Learned estimates of DFT results.

the Hf5Sn3/O-terminated diamond(110) contact was studied in ML-r²SCAN, where its interface energy equals -3.93 J/m².
the SrSi/ZnO(10-10) contact was studied in ML-r²SCAN, where its interface energy equals -2.08 J/m².